Machine-learning estimates (not simulated directly)

Y6TiO12 [C222] by ML-r2SCAN and HSE06 -> total (electronic + ionic) dielectric constant 16
C4H7N3O4S [P1] by ML-DFT-HSE06 -> total (electronic + ionic) dielectric constant 4.1